Estimates, from a fitted model

For each compound: ML-estimated melting temperature T_m [K]; ML-estimated modulus of rigidity [GPa]
cubic Rb3VSe4 [I-43m, no. 217], 1000 6.4
KNa(NO3)2, 610 11
CsK3EuSnCl9, 840 8
TeCl6, 280 4.5
zirconium monogermanide, 2300 75
MoPtSn, 1500 52
InPd7, 1600 49
Ag2CdSiS4, 1200 17
YbGe2, 1300 37
LiFeB3P4, 1600 80
Cs3ErCl6, 1100 7.7
Na3Sb2, 850 10
TaPd4, 1800 80
Ce3Al4Cl, 1600 38
Ca5Zr3Cl22, 830 9
fluorine, 78 3.5
LuSn3, 1100 18
AgTl2F3, 640 11
K8ZrO6, 1300 19
rhombohedral Cu3S4 [R-3, no. 148], 860 22
KRh2, 1300 35
Tc3Se7F7, 740 15
MnICl, 860 10
Li8PbS6, 1100 23